Output of a DFT surrogate for materials that may not exist (not calculations).

crystal, theory, remark, electron injection barrier [eV]
amorphous ZnO/single-layer WS2 interface, ML-r²SCAN with hybrid band edges, a learned potential made the glass; this method failed a lab check, 0.07
amorphous Al0.8Ga0.2O1.5/GaAs interface, ML-r²SCAN with hybrid band edges, a learned potential made the glass; this method failed a lab check, 1.49
amorphous TiO0.44N1.04/single-layer MoS2 interface, ML-r²SCAN with hybrid band edges, a learned potential made the glass; this method failed a lab check, 0.36
amorphous Sc0.6La0.4O1.5 on Si, ML-r²SCAN with hybrid band edges, a learned potential made the glass; this method failed a lab check, 1.78
amorphous Ga0.8Hf0.2O1.37As0.15/GaN interface, ML-r²SCAN with hybrid band edges, a learned potential made the glass; this method failed a lab check, 0.70
amorphous Al0.8Ho0.2O1.5 on AlGaAs2, ML-r²SCAN with hybrid band edges, a learned potential made the glass; this method failed a lab check; 4f levels left out, 1.42
amorphous Al0.8B0.2O1.5/single-layer WSe2 interface, ML-r²SCAN with hybrid band edges, a learned potential made the glass; this method failed a lab check, 1.57
amorphous B2Sr2O5/GaN interface, ML-r²SCAN with hybrid band edges, a learned potential made the glass; this method failed a lab check, 2.32
amorphous Lu0.8La0.2O1.5 on monolayer WSe2, ML-r²SCAN with hybrid band edges, a learned potential made the glass; this method failed a lab check, 2.68
amorphous Hf0.9Mg0.1O1.9/InP interface, ML-r²SCAN with hybrid band edges, a learned potential made the glass; this method failed a lab check, 2.68
amorphous Ba2Y2O5/Si interface, ML-r²SCAN with hybrid band edges, a learned potential made the glass; this method failed a lab check, 1.19
amorphous Zr0.8Hf0.2O1.22N0.52 on 4H-SiC, ML-r²SCAN with hybrid band edges, a learned potential made the glass; this method failed a lab check, -0.28
amorphous Hf0.9Sc0.1O1.42N0.35 on GaN, ML-r²SCAN with hybrid band edges, a learned potential made the glass; this method failed a lab check, 1.32
amorphous Eu2Zn2O5 on Ge7Sn, ML-r²SCAN with hybrid band edges, a learned potential made the glass; this method failed a lab check, 1.92
amorphous Rh0.9Ho0.1O1.29N0.14/GaN interface, ML-r²SCAN with hybrid band edges, a learned potential made the glass; this method failed a lab check; 4f levels left out, 0.45
amorphous AlDyO3 on Si, ML-r²SCAN with hybrid band edges, a learned potential made the glass; this method failed a lab check; 4f levels left out, 1.73
amorphous Hf2Ho2O7/GaN interface, ML-r²SCAN with hybrid band edges, a learned potential made the glass; this method failed a lab check; 4f levels left out, 1.70
amorphous Al0.6Zr0.4O1.7 on monolayer MoS2, ML-r²SCAN with hybrid band edges, a learned potential made the glass; this method failed a lab check, 2.16
amorphous Hf0.8Si0.2O2/single-layer MoTe2 interface, ML-r²SCAN with hybrid band edges, a learned potential made the glass; this method failed a lab check, 1.77
amorphous Ti0.8Si0.2O2/Si3Ge interface, ML-r²SCAN with hybrid band edges, a learned potential made the glass; this method failed a lab check, 0.57
amorphous Al0.5Ti0.5O1.5N0.17 on SiGe3, ML-r²SCAN with hybrid band edges, a learned potential made the glass; this method failed a lab check, 1.04
amorphous Si0.6Ti0.4O2 on 4H-SiC, ML-r²SCAN with hybrid band edges, a learned potential made the glass; this method failed a lab check, 0.88
amorphous Y0.7Zr0.3O1.65/InP interface, ML-r²SCAN with hybrid band edges, a learned potential made the glass; this method failed a lab check, 2.43
amorphous Nd2O3/InGaAs2 interface, ML-r²SCAN with hybrid band edges, a learned potential made the glass; this method failed a lab check; 4f levels left out, 2.44